These calculated values have been blurred a little, so none is exact.

Applied to the zinc-zinc pair (Zn_Al–Zn_Al) in α-Al2O3 (R-3c), approximate HSE06 gives the (0/-1) thermodynamic transition level below the conduction band edge as about 7.5 eV.
If you need the (0/-2) thermodynamic transition level below the conduction band edge for the nitrogen-fluorine pair (N_O–F_i) in baddeleyite (ZrO2) (remark: N_O–F_i(0) can rearrange into a lower defect; N_O–F_i can rearrange into a lower defect), approximate HSE06 gives 2.95 eV.
Property: (-1/-2) thermodynamic transition level below the conduction band edge; system: the calcium-hafnium pair (Ca_Y–Hf_Y) in cubic Y2O3 (Ia-3) (remark: at or just beyond a band edge in HSE06); approximate HSE06 value: about -0.22 eV.
When the beryllium-carbon pair (Be_B–C_B) in h-BN is treated with approximate HSE06, the (0/-1) thermodynamic transition level below the conduction band edge is about 0.71 eV.
The entry for the strontium-tungsten pair (Sr_Hf–W_Hf) in ordered Hf0.5Zr0.5O2 (Pc, ordered alloy) (remark: some electrons of Sr_Hf–W_Hf(-5) may be the host's own; Sr_Hf–W_Hf(-5) may not be converged) records the approximate HSE06 (-3/-5) thermodynamic transition level below the conduction band edge as 0.43 eV.
Turning to the carbon-vacancy pair (C_Si–V_Si) in 4H-SiC (remark: C_Si–v_Si can rearrange into a lower defect), the approximate HSE06 (0/-1) thermodynamic transition level below the conduction band edge amounts to about 1.98 eV.
Based on approximate HSE06, the (+1/0) thermodynamic transition level below the conduction band edge for the oxygen-vacancy pair (O_N–V_N) in wurtzite GaN (P63mc) is estimated at about 1.0 eV.
Note that the approximate HSE06 (+6/+4) thermodynamic transition level below the conduction band edge for C on O's site next to C on O's site in monoclinic HfO2 (P21/c) (remark: C_O–C_O(+6) may not be converged; C_O–C_O(+4) has rearranged away from the named sites; a level of C_O–C_O may be missing) is about 3.9 eV.
Approximate HSE06 | the fluorine-lutetium pair (F_O–Lu_Hf) in m-HfO2 (remark: at or just beyond a band edge in HSE06) | (-1/-2) thermodynamic transition level below the conduction band edge | about -0.09 eV
The (-1/-2) thermodynamic transition level below the conduction band edge that approximate HSE06 assigns to the lithium-fluorine pair (Li_Ga–F_i) in wurtzite GaN (P63mc) (remark: Li_Ga–F_i can rearrange into a lower defect) is about 1.4 eV.
When the carbon-scandium pair (C_O–Sc_Hf) in ordered Hf0.5Zr0.5O2 (Pc, ordered alloy) (remark: the host may rearrange around C_O–Sc_Hf(+3)) is treated with approximate HSE06, the (+3/+2) thermodynamic transition level below the conduction band edge is 2.57 eV.
In approximate HSE06, the (-1/-2) thermodynamic transition level below the conduction band edge associated with Zn on Al's site next to Zn on Al's site in α-Al2O3 (R-3c) is 6.18 eV.
Entry for the magnesium-nitrogen pair (Mg_Hf–N_O) in baddeleyite-type HfO2: approximate HSE06 (+2/+1) thermodynamic transition level below the conduction band edge = 3.75 eV.
Note on F on O's site next to interstitial N in monoclinic HfO2 (P21/c) (remark: F_O–N_i can rearrange into a lower defect): (+3/+2) thermodynamic transition level below the conduction band edge with approximate HSE06 is 3.73 eV.
Here the (0/-3) thermodynamic transition level below the conduction band edge for the nitrogen-vacancy pair (N_O–V_Sc) in cubic Sc2O3 is given by approximate HSE06 as about 2.87 eV.
The approximate HSE06 prediction for the (+3/+2) thermodynamic transition level below the conduction band edge of the oxygen-vacancy pair (O_C–V_C) in beta-SiC is 1.9 eV.
The approximate HSE06 prediction for the (-2/-3) thermodynamic transition level below the conduction band edge of Sc on Al's site next to a vacancy of Al in wurtzite AlN (P63mc) (remark: Sc_Al–v_Al can rearrange into a lower defect) is 2.9 eV.
